Estimates, from a fitted model

ML-estimated fundamental band gap [eV]:
aluminum gallium arsenide (Al0.98Ga0.02As): 2.2
NaMg2Co3P4H18O26: 3.5
Mn(IN3)2: 3.4
LaN5Ge3: 3.1
Na1.5K0.5IrO3 (C2/m): 0.35
Sb3Se2NO11: 3.7
cesium silver tin sulfide (CsAgSnS3): 2.3
NiH2S1.5O0.5 (P-3m1, #164): 1.9
C3H6P4Br6: 2.7
SnPSe1.8Te1.2: 1.2
BScPtO4: 2.6
lanthanum tin oxide (La2SnO5): 4.3
CsP3F10 (P63, #173): 7.5
KSi2N3: 5.3
copper sodium thulium sulfide (Cu0.6Na0.4Tm5S8): 2.3
ordered Zn0.5Cd1.5SeCl2: 2.8